Estimates, from a fitted model

# ML-estimated static dielectric constant ε(0); ML-estimated thermal conductivity [W/mK]; ML-estimated compression modulus [GPa]; ML-estimated volume per atom [Å³]; ML-estimated melting temperature T_m [K]
NbTiHoO6 = 26 2.14 158 11.9 2006
HgBa2Ca0.96Sr0.04Zn2O6.22 = 16 1.10 96 15.7 1570
Hg3Dy2KCl13 = 9 0.449 19.4 28 707
Cd3SiI10 = 7.9 0.352 14.3 39 588
CrCo9B2O18 = 11 4.62 167 9.7 1461
TaDySr2O6 = 25 2.49 146 14.2 2832
Ca0.2Sr0.8MnO3 = 43 2.39 148 11.4 1771
Nb2CaSr3O9 (P-3m1) = 38 2.19 124 13.9 2239
BaTiGe3O9 = 12 2.05 101 14.1 1618
Ta3Nd7Sr6O24 = 23 1.34 127 14.9 2386
ZrTaYbO6 (Pbcn) = 23 3.55 158 12.3 2368
HoEuO3 = 19 4.06 150 14.2 2494
Ti3Rb2Te3H2O5 = 15 1.46 30.7 20 1005
LuFe0.7Mn0.3O3 (P63cm) = 17 4.69 170 12.2 1973
Mg2As2H12O13 (P21/c) = 6.1 1.56 41.3 9.2 684
CaCrS4 = 11 2.15 47.6 21 1186
Cr0.99Co0.01HO2 = 11 6.4 172 8.1 1674
Ba4Al2H22IrO20 = 7.9 1.14 35.3 10.1 774
Rb3CrP2O8 (P-3m1) = 6.9 1.91 52 15.2 1409
CrFeLa2O6 = 26 4.23 171 12.0 2281
Zn2H8Se3N2O12 (P213) = 6.7 0.96 31.7 10.7 616
CsTi2Si0.9Ge0.1K3O8 = 10 1.33 58 16.3 1349
ZnSiSe3 = 11 1.70 38.8 24 1073
In3Sm4NdAs2O17 = 16 1.87 150 13.4 1886
Cs2LaSi4GaO12 = 7.9 1.54 66 16.0 1616
LiClO3 = 5.7 1.71 27.4 12.7 498
CuSr2Si2O7 = 7.9 3.29 99 13.8 1847
Na0.85K0.15F = 5.3 6.6 44.5 13.5 1145
Sr2SiCl2O11 = 7.7 1.50 52 13.3 845
Ta2SrRb2O7 = 35 1.77 95 15.1 1771
Sr2TiSi1.8Ge0.2O8 = 16 1.99 89 13.5 1727
PrLiP4O12 = 7.2 2.10 62 12.6 1190